Machine-learning estimates (not simulated directly)

[ML-r2SCAN meta-GGA] Sb2O(TeO4)2 (#92): stiffness coefficient c66 = 36.2 GPa